Machine-learning estimates, not calculations

Fm-3m Mg2Ge(110) on Pm-3m Na3OCl(110) / estimated r2SCAN+rVV10 / separation work: 0.96 J m-2
hexagonal Hf(10$\bar{1}$0)/MAX-phase Ti$_2$GaN(10$\bar{1}$0) junction / estimated r2SCAN+rVV10 / separation work: 2.78 J m-2